Estimates from a network trained on simulations for materials that may not exist (not calculations)

ML-r2SCAN+rVV10 run on MgFrPS4 (space group P21/m) finished: hole effective mass = 1.48 m0